None of the values below was calculated or measured; each is a machine-learned estimate of what the named method would yield. Some random noise has been added.

ML-estimated DFT-HSE06 predicts the interstitial trapping energy for a vacant site bordered by three Bi in substitutional positions in silicon-I with the Na interstitial attached (remark: all defects neutral) to be 1.5 eV.
ML-estimated DFT-HSE06 Eb (neutral defects, positive if bound) for interstitial Ni next to interstitial Zn in diamond cubic Si (Fd-3m): 0.7 eV.
The relaxed adhesion energy (work per area to split the interface, minimized over which surface keeps the impurity) that ML-estimated DFT-r2SCAN assigns to AlN(10-10) (wurtzite structure) covered first with Zr at a dose of 6.5e14 cm^-2 and then with Al(111) (remark: not checked against measurements) is 2.5 J/m².
Turning to Nb on a lattice site next to Si on a lattice site (Nb_Ge–Si_Ge) in Ge, the ML-estimated DFT-HSE06 binding energy Eb for neutral pair from neutral constituents (energy released on pairing) amounts to about 0.4 eV.
Next is a fluorine dopant on an oxygen site next to a palladium dopant on a titanium site in anatase titanium(IV) oxide, where ML-estimated DFT-HSE06 puts the E_b for neutral defects (positive = bound) at 3.5 eV.
Note that the ML-estimated DFT-HSE06 pair binding energy for neutral pair from neutral constituents (isolated defects minus complex) for interstitial Co next to interstitial Ni in CaF2 (Fm-3m) is 0.53 eV.
For a system consisting of Se on Ge's site next to Y on Ge's site in diamond-cubic Ge (Fd-3m), the ML-estimated DFT-HSE06 binding energy of the complex (energy released on pairing) for neutral defects is 2.6 eV.
With ML-estimated DFT-r2SCAN, the interfacial dopant segregation energy for a single N interstitial at the plane of contact between VPt<sub>2</sub> and Si(110) (remark: an idealized interface) is -0.8 eV.
For the complex binding energy for neutral defects (positive if bound) for a substitutional Ru atom paired with a substitutional Ti atom in Ge, the ML-estimated DFT-HSE06 value is about 1.1 eV.
The ML-estimated DFT-r2SCAN prediction for the relaxed separation work of a film of Ir(001) on TiO<sub>2</sub>(100) (rutile structure) with 7.4e14 atoms/cm² of Cr at the interface (remark: not checked against measurements) is about 2.0 J/m².
What does ML-estimated r²SCAN+rVV10 give for the relaxed work of separation (cost per unit area of detaching the film, with the impurity on the more favourable face) of the Sc(0001)/TaN-terminated TaN(0001) (ε-TaN structure) stack with B at 0.86 monolayer coverage between the layers (remark: this method has passed no lab check, and failed one on pairs that react)? 3.1 J/m².
The value we adopt for the ML-estimated DFT-r2SCAN relaxed adhesion energy (work per area to split the interface, minimized over which surface keeps the impurity) of Ga(010) on TiO<sub>2</sub>(110) (rutile structure) with 4.4e14 P atoms per square centimetre trapped beneath the film (remark: not checked against measurements) is 0.4 J/m².
